# Approximate values from a learned model for known or invented materials (not first-principles results)

At the ML-r2SCAN+rVV10 level, dilute O at a substitutional site in hexagonal C in #194 shows a solution energy relative to the elemental solute of 3.23 eV.